Ga1 Ni3 (space group Pm-3m)
functional: ML-PBEsol
phonon-limited resistivity at 300 K: 11.5 μΩ cm

Zr(0001)/single-layer PtS2 junction
functional: ML-r2SCAN+rVV10 with HSE06 band edges
remark: this method failed a lab check
electron barrier: 1.83 eV

Sr2Si (distrontium silicide) (space group Pnma), Li substitutional on Sr (Li_Sr)
functional: ML-HSE06
remark: further charges may be stable
transition level above valence band (0/-1): 0.01 eV

Ba/Si-doped Al2O3 glass (12 cation % Ba and 3 cation % Si)
functional: ML-r2SCAN
remark: a learned potential made the glass
predicted gap with tail states: 4.05 eV

ZrSiTe/single-layer GaS junction
functional: ML-r2SCAN+rVV10 with HSE06 band edges
remark: this method failed a lab check
electron barrier: 1.33 eV

Al1 Ga5 Zr4 (space group P4/m), (211) face
functional: ML-r2SCAN
surface energy: 1.61 J/m2

Cd2 Ge1 Se4 (space group Pnma), Se vacancy (V_Se)
functional: ML-r2SCAN with HSE06 band edges
remark: further charges may be stable
transition level above valence band (+1/0): 0.60 eV

TiO2(110) [P4_2/mnm]/Bi2Al4O9(100) interface
functional: ML-r2SCAN+rVV10
remark: this method failed a lab check
work of separation: 0.34 J/m²